# Learned estimates of DFT results for known or invented materials (not calculations)

Within ML-DFT (r2SCAN), ordered Ba0.8Sr0.2HfO3 (R-3m, #166) is found to have a formation energy of -3.67 eV per atom.

Within ML-DFT (r2SCAN), V5B6 (Pmma, #51) is found to have a formation energy of -0.87 eV per atom.

Within ML-DFT (r2SCAN), Au2Li5Ge2 (Immm, #71) is found to have a formation energy of -0.46 eV per atom.

Al7Zn3Ru20 (P-3m1, #164) was studied in ML-DFT (r2SCAN), where its formation energy equals -0.24 eV per atom.

Within ML-hybrid DFT (HSE06), BaCa2C2O7 (I4/mmm) is found to have a formation energy of -2.41 eV per atom.

GaInSiSe4 (I222, #23) was studied in ML-DFT (PBEsol), where its formation energy equals -0.47 eV per atom.

Within ML-DFT (r2SCAN), Ba3Ni2Al9 (Immm) is found to have a formation energy of -0.26 eV per atom.

Within ML-DFT (r2SCAN), LiSiC2 (P-4n2) is found to have a formation energy of 0.04 eV per atom.

Sn9Ag6Ga6Zn9Sr5 (Cm, #8) was studied in ML-DFT (r2SCAN), where its formation energy equals -0.25 eV per atom.

Ni3NdAs2 (Pmmn, #59) was studied in ML-DFT (r2SCAN), where its formation energy equals -0.74 eV per atom.

Ca2MnReO6 (R3c) was studied in ML-r2SCAN+U, where its formation energy equals -2.54 eV per atom.

Within ML-DFT (r2SCAN), CdAg2SiTe2S2 (P1, #1) is found to have a formation energy of -0.37 eV per atom.